Estimates, from a fitted model

Each compound, then its ML-estimated enthalpy of formation ΔH_f [eV/at.]
Cd2HgBr6 (Cmce) | -0.91
Pr2TiS5 | -2.04
Li2CuO3 | -1.42
CeSn3N5 | -0.45
CoPt15 | 0.02
RbBrCl2 (Pnma) | -1.22
GaAu3 | -0.12
OsPdSb | -0.13
Pt3Se8 | -0.32
NbN0.99Al0.01 | -1.14
Ca0.71Rb0.29Fe2Se3 | -0.88
Na8GeO6 | -1.75
Ti2Ge | -0.65
HfCd2NCl5 | -1.48
Y2Co2Sn2Se7S3 | -0.97
CsNNa2 | 0.11